Crystal	Space group	System	Method	Remark	Result
amorphous B20Ni46W34	-	-	ML-r²SCAN	a learned potential made the glass	formation energy E_f 0.1 eV per atom
CsNa2AlF6	No. 146	(10-11) surface plane	ML-r²SCAN	-	specific surface energy 0.4 J/m^2
GaSb/Al0.25Ga0.75As0.125Sb0.875 on InAs(110)	-	-	ML-HSE06+SOC	this method failed a lab check	valence-band offset (GaSb minus Al0.25Ga0.75As0.125Sb0.875) 0.2 eV
In0.1875Al0.1875Ga0.625Sb/InAs interface grown on In0.375Al0.625As(001)	-	-	ML-HSE06+SOC	this method failed a lab check	conduction-band offset (InAs minus In0.1875Al0.1875Ga0.625Sb) -0.9 eV
Sc5In6	No. 139	-	ML-r²SCAN	-	E_form -0.5 eV per atom
Cs2UGeO6	P42/m	-	ML-r²SCAN	-	ε_inf 3.3
Pd3Zr on amorphous HfSiO4	-	-	ML-r²SCAN	a learned potential made the glass	work of adhesion Wad for rigid separation 1.2 J/m^2
La2Rh3IrTe4	No. 115	-	ML-r²SCAN	-	bulk modulus B 113 GPa
amorphous S46Sb34Se9Si11	-	-	ML-r2SCAN+rVV10	a learned potential made the glass	formation energy E_f -0.3 eV per atom
ZnTe	F-43m	Li on Zn's site	ML-r2SCAN+rVV10 with HSE06 band edges	further charges may be stable	acceptor ionization energy (0/-) 0.1 eV
Zr3Co8Ir	No. 160	(0001) surface plane	ML-r²SCAN	-	specific surface energy 2.4 J/m^2
Lu4SiO2	Cmcm	(130) surface	ML-r²SCAN	-	work function Φ 3.2 eV
amorphous As16Ga12Ge11Te61	-	-	ML-r2SCAN+rVV10	a learned potential made the glass	density ρ 5.3 g/cm3
Cu3Au(111)–monolayer phosphorene interface	-	-	ML-r2SCAN+rVV10	-	work of adhesion W_adh for rigid separation 1.2 J/m^2
CsIn10AgPt9	P4/nmm	In and Ag on each other's sites, charge: 0	ML-r²SCAN	-	E_f (close antisite pair) 0.3 eV
amorphous SiO2/HfO2 with an oxide layer of 50% Ba and 50% Lu	-	-	ML-r²SCAN	a learned potential made the glass; this method failed a lab check; the HfO2 is largely crystalline	threshold voltage shift ΔVth -0.87 V